Estimated by a model fitted to DFT

compound	functional	remark	work of separation W_sep [J/m²]
Ce(111) coating on C40-structured VSi2(0001)	ML-predicted r2SCAN+rVV10	this method has passed no lab check, and failed one on pairs that react	3
rhombohedral LaCuO3(10-14) grown on cubic PtIn2(110)	ML-predicted r2SCAN+rVV10	-	1.98
tetragonal TiAlN2(110) [rock salt (100)] grown on orthorhombic CuSbS2(001)	ML-predicted r2SCAN+rVV10	this method failed a lab check: work of separation	1.09
P-6m2 TaN(10-10) on Pn-3m SiC2N4(110)	ML-predicted r2SCAN+rVV10	this method failed a lab check: work of separation	0.94
cubic NdCd(100) grown on tetragonal HfH2(112)	ML-predicted r2SCAN+rVV10	-	2.18
Pn-3m Cu2O(111) on Fm-3m PbSe(110)	ML-predicted r2SCAN+rVV10	-	0.94
cubic Fe3O4(100) grown on tetragonal BiOI(001)	ML-predicted r2SCAN+rVV10	this method failed a lab check: work of separation	0.51
Pnma NiSi(011) on Pm-3m YMg(100)	ML-predicted r2SCAN+rVV10	-	3.08
Pm-3m Pd3Sn(100) on P6/mmm YSi2(10-10)	ML-predicted r2SCAN+rVV10	-	4.71
cubic YIr2(110) grown on cubic Cu(100)	ML-predicted r2SCAN+rVV10	-	3.7
orthorhombic TiGe2(010) grown on cubic YB6(111)	ML-predicted r2SCAN+rVV10	-	1.76
P-6m2 MoP(0001) on P4/mmm CuAu(110)	ML-predicted r2SCAN+rVV10	-	3.76
cubic SrHg(100) grown on TaN(11-20) (P-6m2)	ML-predicted r2SCAN+rVV10	-	2.12
hexagonal YSi2(10-11) grown on orthorhombic TaB(010)	ML-predicted r2SCAN+rVV10	-	3.67
tetragonal NbP(001) grown on tetragonal OsAl2(001)	ML-predicted r2SCAN+rVV10	this method failed a lab check: work of separation	3.63
Pt(001) coating on ζ-Fe2N-structured Mo2C(101)	ML-predicted r2SCAN+rVV10	this method has passed no lab check, and failed one on pairs that react	4.57